Estimated by a model fitted to DFT

monoclinic zirconium(IV) oxide, substitutional C impurity at the O site neighboring a substitutional Te impurity at the O site (C_O–Te_O) by ML-HSE06 (remark: shallow levels aren't counted) => transition level above valence band (+4/+2) 2.7 eV
α-quartz silicon(IV) oxide, substitutional As impurity at the Si site neighboring a Li interstitial defect (As_Si–Liᵢ) by estimated HSE06 (remark: shallow levels aren't counted) => transition level above valence band (+2/+1) 2.83 eV
2H-tungsten(IV) selenide, substitutional Ga impurity at the Se site neighboring a W-on-Se antisite (Ga_Se–W_Se) by ML-predicted HSE06 (remark: shallow levels aren't counted) => transition level above valence band (0/-1) 0.61 eV
A-type lanthanum sesquioxide, substitutional Ni impurity at the La site neighboring a Fe interstitial defect (Ni_La–Feᵢ) by ML-HSE06 (remark: shallow levels aren't counted) => transition level above valence band (-2/-3) 4.31 eV
ferroelectric orthorhombic hafnium(IV) oxide, substitutional Mg impurity at the Hf site neighboring a Mn interstitial defect (Mg_Hf–Mnᵢ) by ML-HSE06 (remark: shallow levels aren't counted) => transition level above valence band (-2/-3) 5.05 eV
gallium mononitride (GaN), substitutional In impurity at the Ga site neighboring a Fe interstitial defect (In_Ga–Feᵢ) by ML-predicted HSE06 (remark: shallow levels aren't counted) => transition level above valence band (+3/+2) 0.13 eV
3C-carborundum (F4̄3m), substitutional Be impurity at the Si site neighboring a substitutional O impurity at the C site (Be_Si–O_C) by surrogate HSE06 (remark: shallow levels aren't counted) => transition level above valence band (+1/0) 0.04 eV
molybdenite (moly disulfide) (P6₃/mmc), substitutional P impurity at the Mo site neighboring a substitutional Y impurity at the Mo site (P_Mo–Y_Mo) by ML-estimated HSE06 (remark: shallow levels aren't counted) => transition level above valence band (-1/-2) 0.64 eV
elemental silicon (Si), single vacancy neighboring a Na interstitial defect (V_Si–Naᵢ) by surrogate HSE06 (remark: shallow levels aren't counted) => transition level above valence band (+1/0) 0.23 eV
HfSiO4 (I41/amd), Ta on Hf's site next to a vacancy of Si by ML-predicted HSE06 (remark: shallow levels aren't counted) => transition level above valence band (-4/-5) 7.11 eV
theta-aluminum(III) oxide, Cr interstitial defect neighboring a Fe interstitial defect (Crᵢ–Feᵢ) by estimated HSE06 (remark: shallow levels aren't counted) => transition level above valence band (+2/+1) 3.81 eV
zinc-blende GaP (F-43m), C on P's site next to Cl on P's site by estimated HSE06 (remark: shallow levels aren't counted) => transition level above valence band (0/-1) 1.87 eV
zinc monoxide (ZnO), substitutional C impurity at the Zn site neighboring a Na interstitial defect (C_Zn–Naᵢ) by ML-predicted HSE06 (remark: shallow levels aren't counted) => transition level above valence band (+3/+1) 1.71 eV
carbon (C) (Fd3̄m), substitutional Mg neighboring substitutional Te (Mg_C–Te_C) by ML-HSE06 (remark: shallow levels aren't counted) => transition level above valence band (-1/-2) 5.23 eV
indium gallium zinc oxide (InGaZnO₄) (P2/m), substitutional P impurity at the Ga site neighboring a substitutional Sn impurity at the Ga site (P_Ga–Sn_Ga), an ordered alloy by surrogate HSE06 (remark: shallow levels aren't counted) => transition level above valence band (+3/+1) 2.47 eV
zinc-blende AlAs (F-43m), Te on As's site next to interstitial N by ML-HSE06 (remark: shallow levels aren't counted) => transition level above valence band (+1/0) 0.32 eV